Neural-network predictions for real and hypothetical materials:

ML-r2SCAN gives amorphous In55Te35Si10 oxide (remark: a learned potential made the glass) a static relative permittivity of 15.2.
ML-r2SCAN predicts that amorphous Pt60B40 oxide (remark: a learned potential made the glass) has a static relative permittivity of 9.7.
ML-r2SCAN gives a-S-Ge-Sn (27 at.% Ge and 26 at.% Sn, balance S) (remark: a learned potential made the glass) a static relative permittivity of 25.3.
ML-r2SCAN predicts that amorphous Si60P19Sr18Y3 oxide (remark: a learned potential made the glass) has a static relative permittivity of 5.85.
ML-r2SCAN predicts that amorphous La51Al49 oxide (remark: a learned potential made the glass) has a static relative permittivity of 17.3.
ML-r2SCAN predicts that amorphous Ta42Ga24Bi21Si13 oxide (remark: a learned potential made the glass) has a static relative permittivity of 15.5.
ML-r2SCAN predicts that amorphous silicon boron lithium oxide (B/(Si+B+Li) = 0.4, Li/(Si+B+Li) = 0.06) (remark: a learned potential made the glass) has a static relative permittivity of 3.90.
ML-r2SCAN predicts that a-Ge-Se-Si (31 at.% Se and 19 at.% Si, balance Ge) (remark: a learned potential made the glass) has a static relative permittivity of 16.8.
ML-r2SCAN predicts that a-Ge-Se-Si (36 at.% Se and 20 at.% Si, balance Ge) (remark: a learned potential made the glass) has a static relative permittivity of 15.4.
ML-r2SCAN predicts that amorphous Ge40Sb27Se33 (remark: a learned potential made the glass) has a static relative permittivity of 26.8.
ML-r2SCAN gives amorphous zirconium tantalum titanium oxide (Ta/(Zr+Ta+Ti) = 0.31, Ti/(Zr+Ta+Ti) = 0.19) (remark: a learned potential made the glass) a static relative permittivity of 22.8.
ML-r2SCAN predicts that amorphous Al44Ba24Nb23B9 oxide (remark: a learned potential made the glass) has a static relative permittivity of 11.1.